Estimated by a model fitted to DFT

crystal & space group & case & functional & result \\
\hline
2H-MoS2 & - & one Re atom in place of a host Mo atom and the Mg_Mo substitutional defect side by side & surrogate HSE06 & Fermi-level-dependent binding energy at the conduction band's bottom 0.66 eV \\
zinc-blende GaAs & - & nearest-neighbour configuration of the Ti-on-Ga substitution and the In_Ga substitutional defect & ML-predicted HSE06 & binding energy (positive if they attract) (In_Ga(0) + Ti_Ga(+1) → In_Ga–Ti_Ga(+1)) 0.02 eV \\
quartz (SiO2) & P3221 & Ga_Si substitution paired with interstitial H & ML-estimated HSE06 & binding energy (positive if they attract) (Fermi level at mid-gap) 1.81 eV \\
hexagonal GaN & - & nearest-neighbour configuration of Sr on the Ga sublattice and substitutional Fe on the Ga site & estimated HSE06 & binding energy (positive if they attract) (Fe_Ga(0) + Sr_Ga(0) → Fe_Ga–Sr_Ga(0)) 0.41 eV \\
silicon & - & substitutional Sb on the Si sublattice next to interstitial Na & ML-predicted HSE06 & binding energy (positive if they attract) (between neutral defects) -0.05 eV \\
monoclinic ZrO2 & - & Se at a site normally held by O as a nearest neighbour of interstitial Mn & estimated HSE06 & binding energy associated with Se_O(0) + Mn_i(+3) → Se_O–Mn_i(+3) 0.48 eV \\
HfZrO4 & Pc & nearest-neighbour pair of an interstitial N atom and Cd at a site normally held by Zr, an ordered alloy & ML-HSE06 & stabilization energy of the pair in Cd_Zr(-2) + N_i(-1) → Cd_Zr–N_i(-3) -0.08 eV \\
hexagonal La2O3 & P-3m1 & nearest-neighbour pair of the In_La substitutional defect and Mg substituting for La & ML-HSE06 & binding energy (attraction positive) for In_La(-2) + Mg_La(-1) → In_La–Mg_La(-3) 0.06 eV \\